Predictions of a model fitted to DFT for known or invented materials

According to ML-DFT-r2SCAN, a neutral Fe vacancy in Mn6FeRu5 (C2/m) (Fe-rich) has a ΔEf of 1.8 eV.
At the ML-DFT-r2SCAN level, Va_S (q = 0) in rhombohedral MnRb2S8Zr3 (#160) (in the sulfur-rich limit) shows a ΔEf of 3.5 eV.
At the ML-DFT-r2SCAN level, Va_Pd (q = 0) in hexagonal Mn3Pd2Sr (#191) (in the palladium-rich limit) shows a ΔEf of 2.0 eV.
At the ML-DFT-r2SCAN level, Va_Sr (q = 0) in cubic HfO3Sr (#221) (in the strontium-rich limit) shows a ΔEf of 8.8 eV.